compound	space group	case	theory	remark	transition level ε(0/+) measured from the VBM [eV]
cubic antiperovskite Sr3BiN	-	Si substituting for N	ML-DD-RSH-CAM	further charges may be stable	0.37
Mg4SeS3O16	I-4m2	F substituting for O	ML-r2SCAN with HSE06 band edges	further charges may be stable	2.58